Machine-learning estimates, not calculations

When a nearest-neighbor pair of an extra, interstitial Co atom and substitutional Ge on the C sublattice in diamond is calculated with ML-estimated HSE06 (remark: shallow levels aren't counted), the energy of the +1/0 transition above the valence band top is 3.74 eV.
When the Na_Ca-Te_F complex in fluorite CaF2 is calculated with ML-predicted HSE06 (remark: shallow levels aren't counted), the E(+4/+3) − E_VBM is 1.38 eV.
When the first-neighbour pair formed by Zn occupying one Zr site and Se on the O sublattice in monoclinic ZrO2 is calculated with estimated HSE06, the binding energy (positive if they attract) (between neutral defects) is 3.23 eV.
When a phosphorus atom occupying a boron lattice site complexed with a vanadium interstitial in cubic boron nitride is calculated with estimated HSE06 (remark: shallow levels aren't counted), the transition level above valence band (+3/+2) is 2.51 eV.
We ran ML-r2SCAN on vacancy-assisted Ge on Ni sites (with V_Ni) in orthorhombic NiSi and found that its diffusion barrier is 2.33 eV.
When a complex of K at a Si site and a Fe interstitial in α-quartz SiO2 is calculated with ML-estimated HSE06 (remark: shallow levels aren't counted), the ε(-1/-2) referenced to the valence band edge is 4.04 eV.
We ran estimated HSE06 on one Si atom in place of a host N atom with Ca on the Si sublattice as its nearest neighbour in orthorhombic Si2N2O and found that its binding energy when E_F lies at the valence band's top is 6.11 eV.
We ran estimated HSE06 on Sn on Ga's site next to interstitial Li in wurtzite GaN and found that its binding energy (Fermi level at the valence band's top) is -0.45 eV.
We ran ML-HSE06 on migration of interstitial Sn in SiC [F-43m] (3C, charge 0) and found that its migration barrier is 2.15 eV.
When N migration by the interstitial mechanism in Al2O3 [R-3c] (corundum, charge -1) is calculated with estimated HSE06, the migration barrier is 1.97 eV.
We ran ML-estimated HSE06 on Ga on Ti's site next to Y on Ti's site in anatase TiO2 and found that its binding energy (positive if they attract) (Fermi level at the host's own trapped hole's level) is 0.5 eV.
We ran surrogate HSE06 on Ga migration by the interstitial mechanism in Si3N4 [P63/m] (β-phase, charge +3) and found that its long-range migration barrier is 0.12 eV.
When Sr on Hf's site next to interstitial vanadium (V, which isn't a vacancy) in monoclinic HfO2 [P21/c] is calculated with surrogate HSE06 (remark: shallow levels aren't counted), the trap level E$_{t}$ − E$_{v}$ (0/−) is 3.75 eV.
When Y on the Zn sublattice and the N-on-O substitution side by side in wurtzite ZnO is calculated with estimated HSE06, the binding energy (positive if they attract) (N_O(-1) + Y_Zn(+1) → N_O–Y_Zn(0)) is 0.68 eV.
When the 1NN complex of a single Cl atom replacing N with C occupying one N site in wurtzite AlN is calculated with ML-estimated HSE06, the binding energy evaluated at the valence band's top is -1.38 eV.
When a complex of Hf on the Mo site and Zr on the Mo site in 2H-MoS2 [P63/mmc] is calculated with surrogate HSE06, the defect-pair binding energy for Hf_Mo(-1) + Zr_Mo(-2) → Hf_Mo–Zr_Mo(-3) is -0.72 eV.
We ran estimated HSE06 on substitutional W on the In sublattice beside Cd on the In site in zinc-blende InP [F-43m] (remark: shallow levels aren't counted) and found that its +2/+1 level, VBM-referenced is 0.64 eV.
When P(O) diffusing via V(O) in the +1 charge state in rock-salt MgO is calculated with estimated r2SCAN, the migration energy is 3.11 eV.
We ran surrogate HSE06 on the W_Zr substitutional defect immediately neighbouring substitutional As on the O site in HfZrO4 [Pc] (an ordered alloy) (remark: shallow levels aren't counted) and found that its location of ε(+5/+3) above the valence band edge is 1.76 eV.
When a tin atom occupying a hafnium site paired with a nitrogen atom at an interstitial site in hafnon, HfSiO4 is calculated with ML-estimated HSE06 (remark: shallow levels aren't counted), the +2/+1 thermodynamic level below the CBM is 5.4 eV.
When the Fe_i defect in the first coordination shell of Zr substituting for Ga in β-Ga2O3 is calculated with surrogate HSE06, the fixed-charge binding energy for Zr_Ga(+1) + Fe_i(+1) → Zr_Ga–Fe_i(+2) is -0.47 eV.
We ran estimated HSE06 on Mo on Cu's site next to Sb on Cu's site in cuprite Cu2O and found that its reaction energy gain for Mo_Cu(+1) + Sb_Cu(0) → Mo_Cu–Sb_Cu(+1) is 0.28 eV.
We ran estimated r2SCAN on Mg_C bound to a nearest-neighbour C vacancy in TaC (rock-salt) and found that its migration barrier is 3.99 eV.
When a single Al atom replacing Ga next to Ti at a site normally held by Ga in zinc-blende GaP is calculated with ML-predicted HSE06, the binding energy (positive if they attract) (between neutral defects) is 0.02 eV.
When Ga on Si's site next to Mg on Si's site in Si-I is calculated with surrogate HSE06 (remark: shallow levels aren't counted), the thermodynamic 0/-1 level above the valence band is 0.44 eV.
We ran ML-HSE06 on a nearest-neighbor pair of a C_O substitution and Al on the La site in hexagonal La2O3 [P-3m1] (remark: shallow levels aren't counted) and found that its depth of the +4/+2 level below the CBM is 2.28 eV.
We ran ML-estimated HSE06 on a nearest-neighbor pair of Zn on the Ge site and Ga substituting for Ge in germanium and found that its binding energy (positive if they attract) (Fermi level at the valence band's top) is -0.11 eV.
We ran estimated HSE06 on Se migration by the interstitial mechanism in LaAlO3 [R-3c] (rhombohedral, charge +4) and found that its migration enthalpy is 2.29 eV.
When the Be_Sn-V_Sn pair in rutile SnO2 is calculated with ML-estimated HSE06, the binding energy of the pair in charge state -3 is 0.34 eV.
When Be-site Ge with an adjacent Be vacancy in charge state 0 in wurtzite BeO is calculated with ML-predicted r2SCAN, the migration barrier is 2.29 eV.
We ran estimated HSE06 on Li on Ga's site next to a vacancy of In in In0.5Ga0.5As, with In and Ga in alternate (001) planes (the real alloy is mostly random) (remark: shallow levels aren't counted) and found that its transition level for +1/0 relative to the VBM is 0 eV.
When a complex of substitutional S on the O site and Mg occupying one Ga site at nearest-neighbour separation in crystalline InGaZnO4, with Ga and Zn ordered in rows is calculated with surrogate HSE06 (remark: shallow levels aren't counted), the distance of the +5/+3 level below the conduction band is 2.35 eV.